Estimates, from a fitted model

# ML-estimated band gap energy [electronvolts]; ML-estimated volume per atom [Å³]; ML-estimated formation enthalpy [eV/atom]
FeSeO₃, 2.61 12.93 -1.21
TiSe₀.₇₅S₁.₂₅, 0.42 20.2 -1.37
Cs₂SnBr₅.₇Cl₀.₃, 3.03 35.5 -1.51
CsSc(WO₃)₂, 1.10 13.79 -2.53
Br6PbRb2 (Fm-3m), 2.14 34.8 -1.31
Si₀.₁₅Ge₀.₈₅O₂, 5.30 12.80 -2.13
TlB₄P₂Cl₃O₉, 5.43 15.51 -2.16
Li₂GeTe₀.₂₅O₂.₇₅ (Cmc2₁, No. 36), 4.03 12.21 -2.11
Ag3SbO4, 1.43 14.04 -0.80
Sr2Mn3V2O15, 1.59 13.40 -2.25
AgSb₀.₂Bi₀.₈Cl₄, 2.82 26.2 -0.88
SbSeCl, 1.96 26.8 -0.56
Ag₁.₉₆K₀.₀₄ZrH₂Se₂O₆ (Cmce, No. 64), 3.02 13.60 -1.28
Cu₂GeSe₀.₃S₂.₇, 1.54 18.86 -0.37
Se₉Rh₂O₆, 1.61 19.24 -0.46
BaPdSeO₆ (P312, No. 149), 2.20 14.40 -1.39
SrTaS₂N (I4/mcm, No. 140), 1.43 18.68 -1.60
Sb₀.₅₉Ga₁.₄₁Se₀.₃, 0.66 25.4 -0.29
Ba₄Ti₃O₁₀, 3.43 14.14 -3.38
Ag₃B₀.₅Al₀.₅P₂, 0.99 17.20 -0.08
Rb₂SnBr₀.₂Cl₅.₈, 4.21 29.0 -1.74
In₀.₈Ga₀.₁As₀.₉P₀.₂, 0.75 26.4 -0.29
Ho₃LuS₆, 2.24 22.7 -2.33
HfN0.01O1.99, 5.68 11.40 -3.90
Zn0.94Hg0.06In2S4, 2.64 22.5 -0.78
TlAsTe3, 0.49 31.2 -0.11
Hf3SnS8, 1.74 22.3 -1.44
MgZn2As2, 1.10 19.48 -0.46
Mg0.29Mn0.71GeN2, 2.70 11.98 -0.52
BiGeS₄As, 1.47 23.6 -0.33
As₂Ba₆Se₁₃Sn₂, 1.61 30.3 -1.38
Sr₉Mg₂SeS₁₀, 3.79 25.6 -2.29